tetragonal Ca5OSe4 in I4 by ML-r2SCAN+rVV10 (remark: without LO-TO splitting) → highest Γ-point phonon frequency 335 cm^-1
amorphous SiO2/HfO2 with a mixed-oxide dipole layer (50% Ba, 50% U) by ML-r2SCAN (remark: a learned potential made the glass; this method failed a lab check; the HfO2 is largely crystalline) → threshold-voltage change (ΔVTH) -0.599 V
YPtSb in F-43m, Si on Sb's site by ML-HSE06 (remark: further charges may be stable) → transition level ε(0/1−) measured from the VBM 0.00 eV
Ga2Fe13B6Ru in P3m1 by ML-r2SCAN → E_f -0.14 eV atom⁻¹
tetragonal NbYGe in P4/nmm by ML-PBEsol → E_f -0.70 eV atom⁻¹
(10-1) monoclinic Pt3Sr3Si surface in C2/m by ML-r2SCAN → work function φ 2.51 eV
orthorhombic Cr3CAs in Cmcm by ML-r2SCAN → predicted band gap 0.00 eV
amorphous Hf92Se8 oxide by ML-r2SCAN+rVV10 (remark: a learned potential made the glass) → tensile modulus 142 GPa
rhombohedral Ag2AlZrCa2Sr2 in R3 by ML-r2SCAN → shear modulus μ 15.2 GPa
hexagonal Ga2Sc in P6/mmm, diffusion of interstitial gallium, path: the easiest by ML-r2SCAN on a learned potential's paths → barrier height for migration 0.29 eV
hexagonal Nb2NaCN2 in P6_3/mmc by ML-r2SCAN → B0 189 GPa
monoclinic MoTeO6 in Pc by ML-r2SCAN → r2SCAN electronic dielectric constant 5.36
Fddd RuAl2(001)/Cc Cu2GeS3(010) heterojunction by ML-r2SCAN+rVV10 with HSE06 band edges → Ev(RuAl2) - Ev(Cu2GeS3) 0.87 eV
hexagonal ZnTe in P6_3mc, Cu_{Zn} by ML-r2SCAN+rVV10 with HSE06 band edges (remark: further charges may be stable) → transition level ε(0/1−) measured from the VBM 0.20 eV
(001) tetragonal Fe2Ga3 surface in I4/mmm by ML-r2SCAN+rVV10 → work function φ 3.90 eV
monoclinic PdMg2Ba2 in C2/c by ML-r2SCAN → shear modulus μ 9.8 GPa